formula & symmetry & system & method & remark & result \\
\hline
RbGaSe3 & P3m1 & - & ML-r²SCAN+rVV10 & - & electron effective mass m* 0.42 mₑ \\
Pt(100) (Fm-3m) on top of CdP$_{2}$(100) (Pna2$_{1}$) & - & - & ML-r²SCAN+rVV10 & this method failed a lab check & work of interfacial separation 2.66 J/m^2 \\
P63/mmc WS2(0001) on F-43m TiCoSb(110) & - & - & ML-r²SCAN+rVV10 & this method failed a lab check & work of interfacial separation 0.70 J/m^2 \\
Ba6PdP & I4/mmm & - & ML-r²SCAN+rVV10 & - & E$_{form}$ -0.49 eV per atom \\
SrHfN$_{2}$ & No. 141 & Sr$_{\mathrm{Hf}}$ defect & ML-r²SCAN with HSE06 band edges & further charges may be stable & (0/-) level relative to the valence band maximum 0.00 eV \\
BaIn$_{2}$Sb$_{2}$ & No. 14 & - & ML-HSE06 & - & ion-clamped dielectric constant 13.8 \\
Ba$_{12}$H$_{14}$Br$_{4}$S$_{3}$ & No. 2 & - & ML-r²SCAN+rVV10 & - & estimated band gap 3.03 eV \\
SrCa$_{3}$N$_{2}$I$_{2}$ & No. 156 & - & ML-r2SCAN & - & estimated band gap 2.64 eV \\
a-Ge$_{0.84}$Sc$_{0.16}$O$_{1.57}$N$_{0.23}$ & - & - & ML-r2SCAN & a learned potential made the glass & formation energy -2.07 eV per atom \\
KPtHg3 & Pm-3m & (110) surface & ML-r2SCAN & - & work function Φ 3.28 eV \\
CuP$_{10}$ & No. 2 & Ge$_{\mathrm{P}}$ defect, in the growth regime where the defect forms most readily & ML-r²SCAN+rVV10 with HSE06 band edges & further charges may be stable & formation energy for E$_{F}$ in the middle of the band gap 0.61 eV \\
amorphous Si41La34Al25 oxide & - & - & ML-HSE06 & a learned potential made the glass & estimated gap with tail states 5.65 eV \\
CsLaZnTe$_{3}$ & No. 63 & Tm$_{\mathrm{Zn}}$ defect & an ML model of the study of a defect (r²SCAN, against HSE06's band edges, with one trapped carrier's self-interaction removed) & further charges may be stable & defect formation enthalpy at mid-gap E$_{F}$ under the growth conditions most favourable to the defect 1.00 eV \\
Y$_{2}$TiN$_{2}$(010) surface & No. 8 & - & ML-r2SCAN & - & γ$_{surf}$ 1.49 J/m^2 \\
Y$_{4}$Zr$_{3}$Se$_{6}$O$_{24}$ & No. 14 & - & ML-r2SCAN & - & electron effective mass m* 5.6 mₑ \\
Sr$_{3}$Zr$_{2}$Ti$_{2}$V$_{2}$O$_{16}$(11-1) surface & No. 15 & from the bulk band edges & ML-HSE06 & - & ionization potential (IP) 7.75 eV \\